## Mg2Po7O16 [#148], T = 300 K
ML-r²SCAN results
lattice thermal diffusivity: 0.70 mm²/s

## CrZn4 [#87]
ML-r²SCAN results
lowest plasma frequency: 5.48 eV